Estimated by a model fitted to DFT

Within ML-HSE, Ga on C's site next to Ge on Si's site in 3C-SiC (F-43m) is found to have a pair binding energy (Ga<sub>C</sub><sup>•</sup> + Ge<sub>Si</sub><sup>×</sup> ⇌ (Ga<sub>C</sub>–Ge<sub>Si</sub>)<sup>•</sup>, > 0 is attractive) of 0.08 eV. Within surrogate r²SCAN, migration of the Fe interstitial in rhombohedral Al<sub>2</sub>O<sub>3</sub> (R-3c) (corundum, q = +1) is found to have a migration barrier of 2.71 eV. Li on Al's site next to interstitial Ni in wurtzite AlN (P63mc) was studied in estimated HSE, where its pair binding energy (Li<sub>Al</sub>′′ + Ni<sub>i</sub><sup>•</sup> ⇌ (Li<sub>Al</sub>–Ni<sub>i</sub>)′, > 0 is attractive) equals 2.12 eV. Within ML-HSE, the (P<sub>Hf</sub>–Sr<sub>Hf</sub>) defect complex in baddeleyite-type HfO<sub>2</sub> is found to have a pair binding energy (P<sub>Hf</sub>′ + Sr<sub>Hf</sub>′′ ⇌ (P<sub>Hf</sub>–Sr<sub>Hf</sub>)′′′, > 0 is attractive) of 0.24 eV.